We used a machine-learned model to estimate what the named method would give for every value below; these are not calculations or measurements. Some random noise has been added.

In the surrogate HSE06 description of a complex of the Ni_Ge substitutional defect and interstitial Au at nearest-neighbour separation in germanium, the binding energy (energy released when two neutral defects form a neutral pair) is about 0.92 eV.
In surrogate r2SCAN, the best-site segregation energy (interface minus semiconductor interior) associated with an extra Mn atom between lattice sites located at the Si(001)/YPb2 boundary (remark: an idealized interface) is -2.2 eV.
When the AsTe3V complex in Ge is treated with surrogate HSE06, the total binding energy (fully separated minus clustered, neutral charge states throughout) is 7.96 eV.
With exchange and correlation described by surrogate HSE06, the binding energy for the B interstitial in the first coordination shell of Ca on the Ge sublattice in SiGe, ordered as zinc blende (the real alloy is random) (remark: all defects neutral) is about 3.6 eV.
According to surrogate r2SCAN, the dopant segregation energy (positive if the dopant prefers the semiconductor interior to every interface site) for a single Zn interstitial located at the Si(111)/Pt (fcc) boundary (remark: an idealized interface) equals -3.7 eV.
In this work, the relaxed work of separation (impurity left on the energetically preferred surface) for a film of Ti(0001) on NbO(110) (niobium monoxide structure) with N impurities at 1.2e15 cm⁻² at the interface (remark: this method has passed no lab check, and failed one on pairs that react) at the surrogate r2SCAN+rVV10 level is about 2.87 J/m2.
Applied to the first-neighbour pair formed by a single Sb atom replacing O and a vacant Mg site in rock-salt MgO, surrogate HSE06 gives the neutral binding energy (referenced to the two isolated neutral defects, positive if pairing is favoured) as 3.6 eV.
Based on surrogate r2SCAN, the segregation energy (best interface site versus semiconductor bulk, negative values favour pile-up) for Co at an interstitial site in the interfacial region of amorphous Ba0.8La0.2O1.1/Si(001) (remark: an idealized interface; a learned potential made the glass) is estimated at about -0.9 eV.
With surrogate r2SCAN, the interfacial dopant segregation energy for an extra Sc atom between lattice sites at the junction of Cr3Si (A15) and Si(001) (remark: an idealized interface) is -2.2 eV.
As for N substituting for Si at the junction of V3Ir and Si(001) (remark: an idealized interface), the best-site segregation energy with surrogate r2SCAN comes out at -1.9 eV.
When Ta on the B sublattice in the first coordination shell of F at an interstitial site in BAs (remark: all defects neutral) is treated with surrogate HSE06, the binding energy is 2.69 eV.
For reference, the surrogate r2SCAN dopant segregation energy (positive if the dopant prefers the semiconductor interior to every interface site) for a substitutional Sb atom placed at the Sn (white tin)-on-Si(001) interface (remark: an idealized interface) is -1.1 eV.
The surrogate HSE06 neutral-pair binding energy (positive when the pair is more stable than its separate neutral parts) for rhombohedral LaAlO3 containing an extra Mn atom between lattice sites and Ti substituting for La as nearest neighbours is about 4.2 eV.
